# Estimates from a network trained on simulations (not first-principles results)

| formula | symmetry | functional | remark | result |
|---|---|---|---|---|
| tungsten carbide-type MoC(10−11) covered by RuAl(110) | - | ML-r²SCAN+rVV10 | this method failed a lab check | work of separation 4.0 J/m² |
| LaB6(111) deposited on CdCl2(0001) | - | ML-r²SCAN+rVV10 with HSE06 band edges | this method failed a lab check | electron barrier 0.1 eV |
| K3CrF7 | P4_2/mmc | ML-r²SCAN+U | without LO-TO splitting | highest zone-center phonon 633 cm⁻¹ |
| rhombohedral trifluoride-type AlF3(01−12) covered by Cu3Au(111) | - | ML-r²SCAN+rVV10 with HSE06 band edges | - | electron barrier 2.1 eV |
| CaSc2Si2O7(OH)2·H2O | Pna21 | ML-DFT-r2SCAN | - | hole mass 6 m_e |
| (10-11)-oriented Fe3Ir surface | P6_3/mmc | ML-DFT-r2SCAN | - | surface energy 2.4 J/m² |
| (310)-oriented Cr3ScN surface | Pm-3m | ML-DFT-PBEsol | - | work function 3.7 eV |
| BaNiSi2 | P4/m | ML-DFT-r2SCAN | - | bulk modulus 73 GPa |
| a-Al2O3–SiO2–MgO (34.2 mol% Al2O3, 55 mol% SiO2, 10.7 mol% MgO) | - | ML-r²SCAN with HSE06's shift | a learned potential made the glass; this method failed a lab check | estimated Tauc gap 6.1 eV |
| Au(111) on a ZrGeTe4(010) substrate | - | ML-r²SCAN+rVV10 | this method failed a lab check | work of separation 0.7 J/m² |
| Cs2KCrF6 | Fm-3m | ML-DFT-r2SCAN | - | hole mass 37 m_e |
| Si/Ge0.25Si0.75 interface, (001) orientation, at the in-plane lattice constant of Si0.5Ge0.5 | - | ML-HSE06 with spin–orbit coupling | this method failed a lab check | hole barrier from the first layer into the second -0.1 eV |